Q: What does ML-HSE06 + SOC give for In0.125Al0.1875Ga0.6875P/gallium phosphide, pseudomorphic on AlP(001) (remark: this method failed a lab check)?
A: The CBO (GaP − In0.125Al0.1875Ga0.6875P) is 0.07 eV.